Rough figures, taken from calculations and perturbed at random

According to approximate DFT-HSE06, a vacant Hf site complexed with H at an interstitial site in baddeleyite-type HfO2 (remark: v_Hf(-4) may not be converged) has a binding energy (positive if they attract) (Fermi level at mid-gap) of 2.35 eV.
At the approximate DFT-HSE06 level, a B-on-Al substitution in AlN shows a transition level below conduction band (+1/0) of 4.86 eV.
At the approximate DFT-HSE06 level, an Al-on-Zr substitution complexed with F at an interstitial site in monoclinic ZrO2 (remark: Al_Zr–F_i(0) can rearrange into a lower defect; Al_Zr–F_i can rearrange into a lower defect; the host may rearrange around F_i(0); F_i can rearrange into a lower defect) shows a binding energy (positive if they attract) (Al_Zr(0) + F_i(0) → Al_Zr–F_i(0)) of 2.1 eV.
According to approximate DFT-HSE06, substitutional Sn complexed with Ni at an interstitial site in Si (remark: Sn_Si–Ni_i(0) is lower with its parts further apart) has a binding energy (positive if they attract) (between neutral defects) of -0.12 eV.